Surrogate-model predictions

With ML-r2SCAN+rVV10, we obtain for the Cmcm NbB(001)/P63/mmc V2AlC(10-10) interface a separation work of 2.7 J/m².

With ML-r2SCAN+rVV10, we obtain for the Fm-3m Rb2Te(111)/R-3m MgAl2Se4(0001) interface a separation work of 0.2 J/m².

With ML-r2SCAN+rVV10, we obtain for the P6/mmm YB2(10-11)/P21/m Ir4Si5(001) interface a separation work of 3.2 J/m².

Calculations on Ama2 Sr2GeSe4(100) on R-3 ZnTiO3(10-14) with ML-r2SCAN+rVV10 yield a separation work of 0.6 J/m².

With ML-r2SCAN+rVV10, we obtain for the Fm-3m Yb(100)/P-6m2 TaN(10-10) interface a separation work of 2.4 J/m².

With ML-r2SCAN+rVV10, we obtain for the P-3m1 ZrTe2(0001)/R-3m CaCN2(01-12) interface (remark: this method failed a lab check: work of separation) a separation work of 0.3 J/m².

With ML-r2SCAN+rVV10, we obtain for the P63/mmc Ti2GaC(0001)/Pm-3n Nb3Sn(110) interface a separation work of 3.9 J/m².

With ML-r2SCAN+rVV10, we obtain for Pm-3n Mo3Ga(110) on P63/mcm Hf5Al3N(10-10) a separation work of 4.3 J/m².

With ML-r2SCAN+rVV10, we obtain for the Fd-3m NdMg2(111)/Pm-3m ZrRu(100) interface a separation work of 3.6 J/m².

Calculations on the Pnma Co2Si(001)/R-3m KDyS2(10-14) interface with ML-r2SCAN+rVV10 (remark: this method failed a lab check: work of separation) yield a separation work of 1.2 J/m².

Calculations on the P21/m PbTi3O7(001)/P-3m1 Ge2Sb2Te5(0001) interface with ML-r2SCAN+rVV10 yield a separation work of 0.3 J/m².

Calculations on the Fm-3m Pd(111)/P6222 NbGe2(10-10) interface with ML-r2SCAN+rVV10 yield a separation work of 3.8 J/m².

Calculations on the Fm-3m ScB12(110)/Pca21 ZrO2(100) interface with ML-r2SCAN+rVV10 (remark: this method failed a lab check: work of separation) yield a separation work of 2.6 J/m².

Calculations on W(110) on TiO2-ended SrTiO3(001) (cubic perovskite structure) with ML-r2SCAN+rVV10 (remark: this method failed a lab check: a work of adhesion's change between two substrates) yield an ideal work of separation (W_sep) of 2.1 J/m².

With ML-r2SCAN+rVV10, we obtain for the Pm-3m MgAu(100)/I4/m Nb5Se4(110) interface a separation work of 1.4 J/m².

With ML-r2SCAN+rVV10, we obtain for P4mm BaTiO3(110) on P-4m2 Si3Ge(112) [diamond structure (110)] a separation work of 2 J/m².